# Surrogate-model predictions for possibly hypothetical materials

Formula & Symmetry & Method & Result \\
\hline
SrLuAgTe2Se & Cmcm, #63 & ML-HSE06 & optical permittivity ε_opt 7.6 \\
Al2MoO6 & P-31m & ML-r2SCAN & electronic dielectric permittivity εel (r2SCAN meta-GGA) 5.7 \\
Ga9As5Pd3S18 & P-1 & ML-HSE06, on the structure from r2SCAN & ε∞ (HSE06) 6.4 \\
ScGeBO5 & Cmme, #67 & ML-r2SCAN & electronic dielectric permittivity εel (r2SCAN meta-GGA) 3.7 \\
AlZn12CrN10 & Pcca & ML-HSE06 & optical permittivity ε_opt 7.5 \\
CdIn2S4 & I-4 & ML-HSE06 & optical permittivity ε_opt 5.2 \\
Sn3SiO8 & P3m1, #156 & ML-HSE06 & optical permittivity ε_opt 3.4 \\
SrZr3ZnO8 & Pnma & ML-r2SCANh & optical permittivity ε_opt 4.0 \\
Cs4PdP2Se8 & P21/c & ML-r2SCAN & optical permittivity ε_opt 4.6 \\
Ag2ZnTe2F14 & C2/m, #12 & ML-HSE06 & optical permittivity ε_opt 2.5 \\
ReSi7O16 & P1 & ML-HSE06 & optical permittivity ε_opt 2.4 \\
SrBeGeO4 & Cc, #9 & ML-r2SCAN & optical permittivity ε_opt 3.0 \\
NiGaRhO4 & Imma, #74 & ML-r2SCAN+U and HSE06 & optical permittivity ε_opt 4.9 \\
ClOF & P4122, #91 & ML-r2SCAN & electronic dielectric permittivity εel (r2SCAN meta-GGA) 3.0 \\
SrMoO4 & I41/amd, #141 & ML-r2SCAN & electronic dielectric permittivity εel (r2SCAN meta-GGA) 3.0 \\
Ba2SiSb6 & C2/c, #15 & ML-HSE06 & optical permittivity ε_opt 14 \\
CsKIn2Sb8 & C2 & ML-r2SCAN & electronic dielectric permittivity εel (r2SCAN meta-GGA) 10 \\
Cs5SiPOF12 & P2, #3 & ML-HSE06 & optical permittivity ε_opt 2.0 \\
Cs2Se2 & Pbam, #55 & ML-r2SCAN & electronic dielectric permittivity εel (r2SCAN meta-GGA) 3.9 \\
MgSi4Sn3As4P4 & P-4, #81 & ML-r2SCANh & optical permittivity ε_opt 11 \\
Sr9Ti3Te4I8O16 & I4/mmm, #139 & ML-HSE06 & optical permittivity ε_opt 4.9 \\
LaCuSnSe8S4 & Cm & ML-r2SCAN and r2SCAN+rVV10 & optical permittivity ε_opt 8 \\
Ca2SeS & P-3 & ML-r2SCAN & optical permittivity ε_opt 4.8 \\
Ba5As2O2 & Fmmm & ML-r2SCAN & optical permittivity ε_opt 6.8 \\